Estimated by a model fitted to DFT

formula, theory, remark, ideal work of separation [J/m²]
Y(0001)/Si-terminated La₂SiO₅(010) (X1 oxyorthosilicate type), ML-r2SCAN+rVV10, this method failed a lab check: a work of adhesion's change between two substrates, 1.36